Estimates, from a fitted model

Among its properties, NiSn3 has an ML-estimated formation enthalpy of -0.15 eV/atom.
Among its properties, Ga0.832In0.168As0.11Sb0.89 has an ML-estimated band gap of 0.34 eV.
Among its properties, Bi1.7Sb0.3S3 has an ML-estimated coefficient of linear thermal expansion of 26 10⁻⁶/K.
Among its properties, Zr0.71Ti0.29S3 has an ML-estimated band gap of 1.56 eV.
Among its properties, CoLa2O6Pb has an ML-estimated low-frequency dielectric constant of 28.8.
Among its properties, La9O25Sb3Si2 has an ML-estimated band gap of 4.09 eV.
Among its properties, GeAs2H16C6I2 has an ML-estimated direct gap of 3.9 electron-volts.
Among its properties, BaBe2P2 has an ML-estimated electronic dielectric constant of 8.8.